Within ML-DFT (r2SCAN), Ag<sub>2</sub>MnGeTe<sub>4</sub> (space group I-42m) is found to have a net magnetic moment μ of 0.000 Bohr magnetons per atom.

CdCo2Rh (space group P4/mmm) was studied in ML-DFT (r2SCAN), where its density ρ equals 9.8 g/cm^3.

Within ML-DFT (r2SCAN), LaRhSi<sub>3</sub> (space group I4mm) is found to have an elastic modulus c<sub>11</sub> of 200 GPa.

Within ML-DFT (r2SCAN), Th<sub>5</sub>Zr<sub>5</sub>Sb<sub>6</sub>P<sub>2</sub> (space group I4/mmm) is found to have a cohesive energy per atom of 5.57 eV atom⁻¹.

VNi6Zn (space group P-6m2) was studied in ML-DFT (r2SCAN), where its real permittivity ε′ at 633 nm equals -13.4.

Sc<sub>3</sub>Cd<sub>18</sub>Sb<sub>2</sub>Rh<sub>4</sub>I<sub>9</sub> (space group P6<sub>3</sub>/mmc) was studied in ML-r2SCAN+rVV10, where its electronic DOS at the Fermi energy equals 0.209 per eV per atom.

Ti<sub>8</sub>AlC<sub>4</sub> (space group P-3m1) was studied in ML-DFT (r2SCAN), where its R at λ = 633 nm equals 45.4 %.

Ti6CrIr (space group I4/mmm) was studied in ML-DFT (r2SCAN), where its cohesive energy per atom equals 5.08 eV atom⁻¹.

Ag<sub>3</sub>AsS<sub>4</sub>(110) (Pmn2<sub>1</sub>)/Sr<sub>2</sub>Nb<sub>2</sub>O<sub>7</sub>(010) (Cmc2<sub>1</sub>) was studied in ML-r2SCAN+rVV10 with HSE06 band edges, where its CBO (Ag<sub>3</sub>AsS<sub>4</sub> relative to Sr<sub>2</sub>Nb<sub>2</sub>O<sub>7</sub>) equals -0.73 eV.

Y<sub>4</sub>BaGa<sub>5</sub> (space group P4/mmm) was studied in ML-DFT (r2SCAN), where its position of the reflectivity dip equals 522 nm.

CuZn(110) on Sr-ended SrZrO3(101) (orthorhombic perovskite structure) was studied in ML-r2SCAN+rVV10 (remark: this method failed a lab check), where its work of adhesion (capped at twice the metal surface energy) equals 0.99 J/m^2.

A neutral Zn vacancy in B2BeCuO6Zn (space group #2) (Zn-rich conditions) was studied in ML-DFT (r2SCAN), where its unrelaxed formation energy E<sub>f</sub> equals 6.5 eV.